Estimated by a model fitted to DFT

Formula, Case, Functional, Remark, Result
α-Al2O3, F on O's site next to Lu on Al's site, ML-estimated HSE06, shallow levels aren't counted, transition level above valence band (-1/-2) 7.68 eV
SiC, "interstitial Mo atoms with charge +4, 4H", surrogate r2SCAN, -, migration barrier 2.63 eV
monoclinic HfO2, nearest-neighbour pair of Ti on the Hf sublattice and Ta at a site normally held by Hf, ML-predicted HSE06, -, binding energy for E_F pinned at mid-gap 0.08 eV